Estimated by a model fitted to DFT

Compound  System  Theory  Result
HfSiO4  interstitially diffusing As [+5], zircon-type  ML-estimated HSE06  migration energy 1.54 eV
4H-SiC  nearest-neighbour configuration of the Cl_Si substitutional defect and a single C atom replacing Si  ML-HSE06  energy gain upon C_Si(0) + Cl_Si(+1) → C_Si–Cl_Si(+1) 0.78 eV